This document contains no calculations or measurements, only machine-learned estimates of what each named method would give. Some random noise has been added.

Using ML-estimated r2SCAN, we find that the segregation energy (final minus initial energy as the dopant leaves the semiconductor interior for the best interface site) for the PtSn4 (relaxed from COD 1522862)/Si(110) interface with the Zn_i defect (remark: an idealized interface) is -2.1 eV.
When the Pd(111)/PtCoO2(01-12) (delafossite structure) stack with N at a coverage of 0.19 ML between the layers (remark: this method has passed no lab check, and failed one on pairs that react) is treated with ML-estimated r2SCAN+rVV10, the work of separation (relaxed, with the impurity staying on whichever surface gives the lower energy) is 2.0 J/m2.
Q: What is the ML-estimated r2SCAN relaxed film-substrate work of separation for the Bi(0001)/wurtzite-type GaN(10-10) interface with a sheet density of 2.3e14 Zr atoms per cm² (remark: not checked against measurements)? A: 1.1 J/m2.
Density functional theory with ML-estimated HSE06 puts the neutral-state binding energy for a single O adatom and an adsorbed vanadium atom in adjacent positions in the monolayer MoTe2 lattice at about 1.8 eV.
